Machine-learning estimates, not calculations

Compound	Functional	Remark	Interface separation energy [J/m^2]
NbC(100) grown on TaIrTe4(001)	ML-r²SCAN+rVV10	-	0.73
R-3m PdCoO2(01-12) on P-3m1 SrZn2P2(0001)	ML-r²SCAN+rVV10	this method failed a lab check: work of separation	0.93
ZrMo2(111) grown on TaSi2(10-10)	ML-r²SCAN+rVV10	-	5.04
RuO2(100) grown on Pd2Ge(10-10)	ML-r²SCAN+rVV10	-	1.73